Estimates, from a fitted model

# ML-estimated volume per atom [Å³]; ML-estimated characteristic Debye temperature [K]
RbScS2O6 is 15.8, 325
Ta9VO25 is 13.1, 409
K2Hf3Cs14O14 (Immm, No. 71) is 25, 168
RbIBr2 is 38, 108
Ir2MnO5 (Pbcn, No. 60) is 11.0, 371
AuH7C2N4OF4 is 10.4, 226
Cr9MgN3 is 10.9, 582
LiHPd3 is 11.6, 292
Ti3TbGe2 is 18.5, 374
Sn4Ba2Sr is 36, 178
Cu2Fe2MnSrO8 is 10.8, 472
Cr8As5 is 14.3, 361
NbTiHoO6 is 11.9, 481
Ho4H9NO13 is 9.9, 392
HgAg3Cd6I17 is 37, 106
TiZnBi2Sb3Pd8 is 18.3, 193
Te6IrCl3 is 29, 164
Gd3YFe is 28, 193
Ag3Y2RbTe5 is 30, 171
In4Ag4Ca3 is 24, 221
Sr3FeRhO6 is 13.4, 392
Y0.95Lu0.05Co4B is 12.5, 431
Mo2SmNaH2O9 is 13.3, 336
C4BrClN2O2 is 16.6, 189
Au2EuGeS5 is 23, 180
Tb3Na14Cs2O14 (Immm, No. 71) is 15.4, 381
Fe6Pd9F2 is 13.6, 298
Pt2In4Y5 is 24, 249
InNb12O5 (P21/c, No. 14) is 14.6, 378
HgH5Pb2C6Br2 (P-1, No. 2) is 16.3, 158
ScBiSeCl4 is 28, 179
CuN4Cl2O3F6 is 15.3, 182